Machine-learning estimates for known or invented materials:

Crystal  Symmetry  Method  ε″ (interband, 1 eV)
Sr2Sc5Ag8PtC  No. 115  ML-r2SCAN  25.3